Surrogate-model predictions for possibly hypothetical materials (not simulated directly).

Ni(111) bonded to A-type sesquioxide-structured La$_{2}$O$_{3}$(0001); ML-r2SCAN+rVV10 with HSE06 band edges; electron barrier 2.14 eV
Pd(111) on ThO2(111) (fluorite structure); ML-r2SCAN+rVV10 with HSE06 band edges; electron barrier 3.15 eV